Surrogate-model predictions

V3Ge (100) on TaTe4 (100) by ML-r2SCAN+rVV10 -> ideal work of separation (W_sep) 2.46 J m-2
I-42d CuBS2(110) on Fm-3m CaSe(100) by ML-r2SCAN+rVV10 -> ideal work of separation (W_sep) 0.33 J m-2
Pm-3m YAg(110) on I4/mmm WSi2(101) by ML-r2SCAN+rVV10 -> ideal work of separation (W_sep) 2.96 J m-2
Pnna GeAsSe(001) on P21/c TaON(100) by ML-r2SCAN+rVV10 -> ideal work of separation (W_sep) 0.33 J m-2
AlPO4 (10−12) covered by Ca (111) by ML-r2SCAN+rVV10 (remark: this method failed a lab check: a work of adhesion's change between two substrates) -> separation work 1.66 J m-2
Pm-3m YbIn(110) on P21/c MoO2(100) by ML-r2SCAN+rVV10 -> ideal work of separation (W_sep) 2.04 J m-2
P42/mnm CoGa3(001) on Pnnm In4Te3(010) by ML-r2SCAN+rVV10 (remark: this method failed a lab check: work of separation) -> ideal work of separation (W_sep) 1.04 J m-2
OsAl2 (001) on MgH2 (100) by ML-r2SCAN+rVV10 -> ideal work of separation (W_sep) 1.32 J m-2
B-terminated Ta2B (001) covered by Pd (111) by ML-r2SCAN+rVV10 (remark: this method has passed no lab check, and failed one on pairs that react) -> separation work 4.38 J m-2
Im-3m Mo(100) on Pm-3m ScPt3(100) by ML-r2SCAN+rVV10 -> ideal work of separation (W_sep) 4.75 J m-2
Yb (111) on SiTe2 (10-10) by ML-r2SCAN+rVV10 -> ideal work of separation (W_sep) 2.16 J m-2
TiW (111) [bcc (111)] on CrO2 (101) by ML-r2SCAN+rVV10 -> ideal work of separation (W_sep) 5.19 J m-2
P42/mnm CoGa3(111) on Pm-3m TiRu(111) by ML-r2SCAN+rVV10 -> ideal work of separation (W_sep) 4.36 J m-2
TiAlN2 (001) [rock salt (100)] on Th (100) by ML-r2SCAN+rVV10 -> ideal work of separation (W_sep) 1.87 J m-2
BeF2 (10-11) on Se (10-10) by ML-r2SCAN+rVV10 -> ideal work of separation (W_sep) 0.26 J m-2
PdGe (101) on tetragonal MoO2 (001) by ML-r2SCAN+rVV10 -> ideal work of separation (W_sep) 1.42 J m-2
Pnma ZrPtGe(001) on I4/mmm Pr2O2Te(101) by ML-r2SCAN+rVV10 (remark: this method failed a lab check: work of separation) -> ideal work of separation (W_sep) 1.35 J m-2
Fddd TiGe2(010) on Pm-3m NdB6(111) by ML-r2SCAN+rVV10 -> ideal work of separation (W_sep) 1.61 J m-2
NdCd (100) on Ta2N (10-10) by ML-r2SCAN+rVV10 -> ideal work of separation (W_sep) 3.18 J m-2
Cu (110) on As2Te3 (001) by ML-r2SCAN+rVV10 (remark: this method failed a lab check: work of separation) -> ideal work of separation (W_sep) 1.64 J m-2
IrP3 (100) on PdSe2 (001) by ML-r2SCAN+rVV10 -> ideal work of separation (W_sep) 0.51 J m-2
ScPt3 (111) on Er (0001) by ML-r2SCAN+rVV10 -> ideal work of separation (W_sep) 4.18 J m-2
P4/mmm MnGa(001) on I-42d AgGaSe2(110) by ML-r2SCAN+rVV10 (remark: this method failed a lab check: work of separation) -> ideal work of separation (W_sep) 2.02 J m-2
Fm-3m PtSn2(110) on I-42d CuGaSe2(110) by ML-r2SCAN+rVV10 (remark: this method failed a lab check: work of separation) -> ideal work of separation (W_sep) 0.63 J m-2
Ti3O (0001) on NaNO3 (0001) by ML-r2SCAN+rVV10 (remark: this method failed a lab check: work of separation) -> ideal work of separation (W_sep) 5.51 J m-2
P63/mcm Ti5Si3(10-10) on Cmcm Pd3S(001) by ML-r2SCAN+rVV10 -> ideal work of separation (W_sep) 4.52 J m-2
Pm-3m ScPt3(110) on Pnma NiSi(001) by ML-r2SCAN+rVV10 -> ideal work of separation (W_sep) 4.19 J m-2
W2B (101) on HoHg (111) by ML-r2SCAN+rVV10 -> ideal work of separation (W_sep) 3.39 J m-2
TiAl3 (001) on NbP (001) by ML-r2SCAN+rVV10 -> ideal work of separation (W_sep) 4.1 J m-2
Nb5Se4 (100) on Nb (110) by ML-r2SCAN+rVV10 -> ideal work of separation (W_sep) 1.92 J m-2
AuSn4 (001) on tetragonal GeO2 (110) by ML-r2SCAN+rVV10 (remark: this method failed a lab check: work of separation) -> ideal work of separation (W_sep) 0.74 J m-2
LaRu2 (100) on MgS (100) by ML-r2SCAN+rVV10 (remark: this method failed a lab check: work of separation) -> ideal work of separation (W_sep) 1.47 J m-2